Estimates for ideal, clean interfaces

- P-4m2 AlInAs<sub>2</sub> (001) [zincblende (100)] grown on Fdd2 Sr<sub>3</sub>As<sub>4</sub> (110): surrogate r²SCAN+rVV10 work of separation per unit area 0.95 J m-2
- P6<sub>3</sub>/mmc MoTe<sub>2</sub> (0001) grown on Fm-3m Na<sub>2</sub>Te (111): surrogate r²SCAN+rVV10 work of separation per unit area 0.24 J m-2
- R-3c AlF<sub>3</sub> (01-12) grown on Fm-3m NaH (100): surrogate r²SCAN+rVV10 work of separation per unit area 0.38 J m-2
- Ama2 Sr<sub>2</sub>SnS<sub>4</sub> (100) grown on P2/c InNbO<sub>4</sub> (110): surrogate r²SCAN+rVV10 work of separation per unit area 0.96 J m-2
- NiAl (110) on Zr-terminated 211 MAX-type Zr<sub>2</sub>SnC (0001): surrogate r²SCAN+rVV10 (remark: this method has passed no lab check, and failed one on pairs that react) interface separation energy 3.89 J m-2
- Imma BaAg<sub>2</sub> (011) grown on P6/mmm ZrB<sub>2</sub> (11-20): surrogate r²SCAN+rVV10 work of separation per unit area 1.84 J m-2
- P6/mmm YSi<sub>2</sub> (10-11) grown on P6<sub>3</sub>/mmc MoTe<sub>2</sub> (0001): surrogate r²SCAN+rVV10 (remark: this method failed a lab check: work of separation) work of separation per unit area 0.42 J m-2
- P6/mmm TiB2(0001) on F-43m AlSb(111)B: surrogate r²SCAN+rVV10 (remark: this method failed a lab check: work of separation) work of separation per unit area 3.56 J m-2
- Pnnm RuP<sub>2</sub> (010) grown on P2<sub>1</sub> HfZrO<sub>4</sub> (102) [ferroelectric hafnia (210)]: surrogate r²SCAN+rVV10 work of separation per unit area 1.19 J m-2
- I41md NbP(103) on Pm-3m TmIn3(100): surrogate r²SCAN+rVV10 work of separation per unit area 2.15 J m-2
- Fm-3m Ni (111) grown on P2<sub>1</sub>/c As<sub>2</sub>Se<sub>3</sub> (010): surrogate r²SCAN+rVV10 (remark: this method failed a lab check: work of separation) work of separation per unit area 1.9 J m-2
- Fm-3m Rb<sub>2</sub>SnCl<sub>6</sub> (111) grown on R-3m RbYS<sub>2</sub> (0001): surrogate r²SCAN+rVV10 work of separation per unit area 0.23 J m-2
- R-3c Ni3C(11-23) on Im-3m Na(110): surrogate r²SCAN+rVV10 work of separation per unit area 1.82 J m-2
- Fm-3m LiH (100) grown on P-43m Cu<sub>3</sub>TaS<sub>4</sub> (100): surrogate r²SCAN+rVV10 work of separation per unit area 0.75 J m-2
- Fm-3m LaSe (100) grown on F-43m CdSe (100): surrogate r²SCAN+rVV10 (remark: this method failed a lab check: work of separation) work of separation per unit area 1.14 J m-2
- Pm-3m NdCd (100) grown on Pnma ZrGe (010): surrogate r²SCAN+rVV10 work of separation per unit area 2.46 J m-2
- P6/mmm MgB<sub>2</sub> (10-10) grown on Pnma IrSi (101): surrogate r²SCAN+rVV10 work of separation per unit area 3.44 J m-2
- P6<sub>3</sub>/mmc Tm (10-10) grown on Cmcm ZrSi<sub>2</sub> (021): surrogate r²SCAN+rVV10 work of separation per unit area 3.29 J m-2
- I-42d AgAlSe<sub>2</sub> (101) grown on F-43m YNiSb (110): surrogate r²SCAN+rVV10 work of separation per unit area 1.42 J m-2
- Pm-3m Ca<sub>3</sub>SnO (100) grown on F-43m Li<sub>2</sub>AgSb (110): surrogate r²SCAN+rVV10 work of separation per unit area 0.75 J m-2
- Fm-3m NaI (110) grown on P2<sub>1</sub>/m ZrSe<sub>3</sub> (001): surrogate r²SCAN+rVV10 work of separation per unit area 0.23 J m-2
- Fddd SrN6(011) on Fm-3m Mg2Sn(110): surrogate r²SCAN+rVV10 work of separation per unit area 0.58 J m-2
- Immm Nb3B4(001) on Im-3m Nb(110): surrogate r²SCAN+rVV10 work of separation per unit area 4.23 J m-2
- Pmmn Cu3Al(100) on R-3m RbLuS2(10-14): surrogate r²SCAN+rVV10 (remark: this method failed a lab check: work of separation) work of separation per unit area 0.7 J m-2
- P6/mmm LaZn<sub>5</sub> (0001) grown on Fm-3m AgCl (100): surrogate r²SCAN+rVV10 (remark: this method failed a lab check: work of separation) work of separation per unit area 1.38 J m-2
- C2/c BiVO4(010) on Fm-3m RbI(110): surrogate r²SCAN+rVV10 work of separation per unit area 0.34 J m-2
- Pnma Ni<sub>3</sub>B (001) grown on I-42m Zr<sub>3</sub>GeO<sub>8</sub> (001): surrogate r²SCAN+rVV10 (remark: this method failed a lab check: work of separation) work of separation per unit area 1.67 J m-2
- Pnma IrGe (001) grown on P4<sub>2</sub>/nmc ZrO<sub>2</sub> (100): surrogate r²SCAN+rVV10 (remark: this method failed a lab check: work of separation) work of separation per unit area 1.21 J m-2
- P2<sub>1</sub>/m Ir<sub>4</sub>Si<sub>5</sub> (001) grown on Pm-3m YMg (110): surrogate r²SCAN+rVV10 work of separation per unit area 3.02 J m-2
- C2/m TaSb<sub>2</sub> (10-1) grown on Pm-3m NdZn (100): surrogate r²SCAN+rVV10 work of separation per unit area 2.26 J m-2
- R3m GeTe(11-20) on Ama2 Sr2SnS4(100): surrogate r²SCAN+rVV10 work of separation per unit area 0.49 J m-2
- Fm-3m Th(100) on Cmcm Pd3S(111): surrogate r²SCAN+rVV10 work of separation per unit area 4.25 J m-2